Provenance: each value below was estimated by a machine-learned model emulating the named method, and none was calculated or measured. Some random noise has been added.

Our ML-predicted DFT-HSE06 estimate of the E$_{b}$ for neutral pair from neutral constituents (positive if bound) for substitutional Be on the Zn site paired with substitutional Cl on the O site ($\mathrm{Be_{Zn}}$–$\mathrm{Cl_{O}}$) in wurtzite ZnO (P6$_{3}$mc) is about 1.1 eV.
For a system consisting of F on P's site next to interstitial Pt in zinc-blende InP (F-43m), the ML-predicted DFT-HSE06 complex binding energy (neutral defects, positive if bound) is 2.0 eV.
If you need the binding energy (positive if they attract) (between neutral defects) for a defect pair of a barium-on-zinc substitution and interstitial oxygen (Ba_Zn–O_i) in cubic zinc selenide, ML-predicted DFT-HSE06 gives 1.14 eV.
Q: What is the ML-predicted DFT-HSE06 E_b (positive = bound) for neutral pair from neutral constituents for the In–Cl complex (In_Zr–Cl_i) in monoclinic ZrO2? A: about 0.3 eV.
Applied to the Ga_{La}–V_{O} pair in hexagonal La2O3 (P-3m1), ML-predicted DFT-HSE06 gives the Eb for neutral pair from neutral constituents (> 0 is attractive) as 0.3 eV.
Using ML-predicted DFT-HSE06, we find that the E_b for neutral defects (positive = bound) for Nb replacing B neighboring O replacing N in c-boron nitride is 1.4 eV.
As for the nearest-neighbour pair of H substituting for S and one Zr atom adsorbed on the sheet in monolayer MoS2, the complex binding energy (sum of the two neutral formation energies minus that of the neutral pair) with ML-predicted DFT-HSE06 comes out at 1.8 eV.
Here the E_bind (neutral pair from neutral constituents, energy released on pairing) for the (Sb_Si–v_O) defect complex in zircon (ZrSiO4) is given by ML-predicted DFT-HSE06 as 4.1 eV.
